At the ML-r2SCAN with HSE06 band edges level, a Li-on-Zn substitution (LiZn) in rhombohedral ZnGaAsS (space group R3m) (at the allowed chemical potentials that minimize its formation energy) (remark: further charges may be stable) shows a defect formation energy with EF halfway between the VBM and CBM of -0.12 eV.
At the ML model of the study of a defect (r2SCAN, against HSE06's band edges) level, Dy on Sn's site in SnC (space group P63mc) (remark: further charges may be stable) shows a formation energy of the defect with the Fermi level at mid-gap, under growth conditions that favour it of 2.73 eV.
According to ML-r2SCAN with HSE06 band edges, interstitial H in MgSnO3 (space group R3c) (in the growth that favours it most) (remark: further charges may be stable) has a defect formation energy with EF halfway between the VBM and CBM of -0.12 eV.
At the ML-r2SCAN+rVV10 with HSE06 band edges level, a Ge-on-As substitution (GeAs) in tetragonal cadmium diarsenide (CdAs2) (space group I4122) (at the allowed chemical potentials that minimize its formation energy) (remark: further charges may be stable) shows a defect formation energy with EF halfway between the VBM and CBM of 1.06 eV.
According to ML-r2SCAN+rVV10 with HSE06 band edges, the P self-interstitial (P_i) in monoclinic MgAl2SiP4 (space group Cm) (at the allowed chemical potentials that minimize its formation energy) (remark: further charges may be stable) has a defect formation energy with EF halfway between the VBM and CBM of 2.59 eV.
At the ML-r2SCAN with HSE06 band edges level, F on O's site in K2ZrSi3O9 (space group P63/m) (in the growth that favours it most) (remark: further charges may be stable) shows a defect formation energy with EF halfway between the VBM and CBM of 0.05 eV.
According to ML-r2SCAN+rVV10 with HSE06 band edges, a Se-on-Te substitution (SeTe) in tetragonal TlLaTe4 (space group P4/nbm) (at the allowed chemical potentials that minimize its formation energy) (remark: further charges may be stable) has a defect formation energy with EF halfway between the VBM and CBM of 0.12 eV.
According to an ML model of the study of a defect (r2SCAN, against HSE06's band edges), the H interstitial (H_i) in monoclinic ordered ZnGeAs0.5P1.5 (space group C2) (remark: further charges may be stable) has a formation energy of the defect with the Fermi level at mid-gap, under growth conditions that favour it of 1.81 eV.
According to an ML model of the study of a defect (r2SCAN+rVV10, against HSE06's band edges), the H interstitial (H_i) in cubic Sr3B2N4 (space group Pm-3m) (remark: further charges may be stable) has a formation energy of the defect with the Fermi level at mid-gap, under growth conditions that favour it of 0.62 eV.
At the ML model of the study of a defect (r2SCAN+rVV10, against HSE06's band edges) level, a La-on-Hg substitution (LaHg) in orthorhombic MgHg2S3 (space group Imm2) (remark: further charges may be stable) shows a formation energy of the defect with the Fermi level at mid-gap, under growth conditions that favour it of 0.86 eV.
According to ML-r2SCAN+rVV10 with HSE06 band edges, a Sn-on-Sc substitution (SnSc) in monoclinic RbLiScBr5 (space group C2/c) (at the allowed chemical potentials that minimize its formation energy) (remark: further charges may be stable) has a defect formation energy with EF halfway between the VBM and CBM of 0.40 eV.
According to ML-r2SCAN+rVV10 with HSE06 band edges, a F-on-Te substitution (FTe) in monoclinic Nb2SiTe4 (space group P21/c) (at the allowed chemical potentials that minimize its formation energy) (remark: further charges may be stable) has a defect formation energy with EF halfway between the VBM and CBM of 2.19 eV.